ML estimates for possibly hypothetical materials.

Compound, Symmetry, Method, Bulk modulus B [GPa]
La2Mg7, R-3m, ML-r2SCAN meta-GGA, 38
Mg8Mn3O11, R-3m, ML-r2SCAN+U, 163
Ca28Cu4Sb16SeO7, I4mm, ML-r2SCAN+rVV10, 52
ReC, F-43m, ML-r2SCAN meta-GGA, 329